Estimates, from a fitted model

For each compound: ML-estimated band gap [eV]; ML-estimated dielectric constant
Be4InTlSe6: 2.4 12
Rb1.92K0.08Se: 2.4 5.8
Rb$_{0.3}$K$_{0.7}$CuI$_3$: 1.6 7.6
Sb$_2$Se$_{0.84}$S$_{2.16}$: 1.4 90
CsZn0.09W1.91O6: 3.2 24
P-1 Tl$_4$HfO$_4$: 2.1 20
KInTe0.5Mo1.5O6: 2.6 9
Nb$_{2.7}$Ta$_{0.3}$Br$_8$: 0.43 8
Fddd Cu$_2$O$_4$Si: 2.6 7.5
Fm-3m Sr$_{0.01}$Pb$_{0.99}$Se: 0.25 250
GePdSe$_4$: 1.2 14
P63 BaGaIn3S7: 2.8 13
Be$_2$GeSiAs$_4$: 1.5 11
Mg$_{0.26}$Ba$_{0.74}$Te: 2.6 12
Te$_{0.8}$Sn$_{0.2}$Cl$_2$: 2.2 10
Na$_{1.29}$Cd$_{0.71}$O: 1.9 10
Ag$_2$TiCs$_2$Br$_8$: 1.8 11
C2/m Li$_{0.2}$Cu$_{3.8}$Bi$_5$S$_{10}$: 0.77 41
Sn2GeS4: 1.9 20
Li$_{0.9}$K$_{0.1}$Sr$_2$ReO$_6$: 2.5 21
NiS$_{1.9}$Te$_{0.1}$: 0.54 13
P42/mnm Ba3Si2Te7: 1.6 12
SnTl$_2$Te$_3$: 0.34 36
I-43m NbCs$_3$S$_4$: 3.3 7.7
KIn(SnSe3)2: 1.8 13
Ga$_2$Ti$_2$Te$_2$O$_{11}$: 3.5 32
KNa2FeF6: 3.9 6.5
GeHg$_4$O$_6$: 2.3 11
Pnma LiEuI$_{2.5}$Br$_{0.5}$: 2.8 8
NbBr$_{4.85}$Cl$_{0.15}$: 2.0 7.0
RbDyGeSe4: 2.2 11
P6$_3$mc Mg$_{0.39}$Zn$_{0.61}$O: 4.1 7.4